Estimated by a model fitted to DFT

4H-SiC, single F interstitial immediately neighbouring one Au atom in place of a host C atom by ML-estimated HSE06 -> binding energy of the pair in charge state -1 1.08 eV
monoclinic HfO2, Ag on Hf's site next to Sc on Hf's site by ML-HSE06 -> fixed-charge binding energy for Ag_Hf(0) + Sc_Hf(0) → Ag_Hf–Sc_Hf(0) 0.76 eV
β-Ga2O3, first-neighbour pair formed by In substituting for Ga and Cd occupying one Ga site by ML-HSE06 -> binding energy (attraction positive) for Cd_Ga(-1) + In_Ga(0) → Cd_Ga–In_Ga(-1) -0.01 eV
monoclinic ZrO2, Si substituting for Zr as a nearest neighbour of substitutional Al on the Zr site by surrogate HSE06 -> Fermi-level-dependent binding energy at mid-gap 0.68 eV
diamond cubic Si, Re_Si-Fe_i pair by ML-HSE06 -> binding energy (positive if they attract) (Re_Si(+1) + Fe_i(+1) → Re_Si–Fe_i(+2)) 0.25 eV
theta-Al2O3 in C2/m, complex of substitutional La on the Al sublattice and an extra, interstitial F atom by ML-HSE06 -> binding energy for La_Al(0) + F_i(+1) → La_Al–F_i(+1) 1.19 eV
Hf0.5Zr0.5O2 in hafnia's polar orthorhombic form, with Hf and Zr in alternate (001) planes, Cu on Zr's site next to Ta on Zr's site by ML-predicted HSE06 -> binding energy of the neutral pair 4.17 eV
hexagonal GaN, nearest-neighbour configuration of Ge at a site normally held by Ga and Zn on the Ga sublattice by ML-HSE06 -> binding energy in the neutral charge state 3.38 eV
wurtzite AlN, first-neighbour pair formed by the Sc_Al substitutional defect and Mn at a site normally held by Al by surrogate HSE06 -> binding energy (positive if they attract) (Mn_Al(0) + Sc_Al(0) → Mn_Al–Sc_Al(0)) 0.12 eV
InGaZnO4 in P2/m, Re at a Zn site beside substitutional Li on the Ga sublattice, an ordered alloy by estimated HSE06 -> fixed-charge binding energy (q = +3) 1.77 eV
2H-WSe2 in P63/mmc, Na at a site normally held by W as a nearest neighbour of Ta occupying one W site by estimated HSE06 -> binding energy for Na_W(-1) + Ta_W(-1) → Na_W–Ta_W(-2) -0.04 eV
α-quartz SiO2, scandium on the silicon site next to yttrium on the silicon site by ML-HSE06 -> complex binding energy for total charge -2 -1 eV
wurtzite ZnO, Mg replacing a Zn atom next to N substituting for O by ML-predicted HSE06 -> fixed-charge binding energy (q = +3) -0.12 eV